Values estimated by a neural network for materials that may not exist:

| Crystal | Symmetry | System | Functional | Remark | Result |
|---|---|---|---|---|---|
| C16H15N3O2S | P-1 | - | ML-r2SCAN+rVV10 | - | formation energy -0.09 eV/atom |
| TbNiSb(110) (F-43m) covered by RuO2(101) (P4_2/mnm) | - | - | ML-r2SCAN+rVV10 | this method failed a lab check | work of separation 2.41 J/m² |
| Al4ZnCdS8 | P21/c | - | ML-r2SCAN meta-GGA | - | static dielectric constant 7.8 |
| amorphous Si87B8Al5 oxynitride with 11% N | - | - | ML-r2SCAN with HSE06's shift | a learned potential made the glass; this method failed a lab check | estimated Tauc gap 6.46 eV |
| Cd2ZnS3 | C2/c | - | ML-HSEsol | - | estimated band gap 2.11 eV |
| Au2Sr(O2)2 | I-42d | - | ML-r2SCAN meta-GGA | - | shear modulus 37.3 GPa |
| Fe3W on amorphous ZrO2 | - | - | ML-r2SCAN meta-GGA | a learned potential made the glass; this method failed a lab check | effective work function 4.24 eV |
| Sr2CaBi3O6F3(010) surface | Pm | from the bulk band edges | ML-r2SCAN+rVV10 | - | ionization potential 5.08 eV |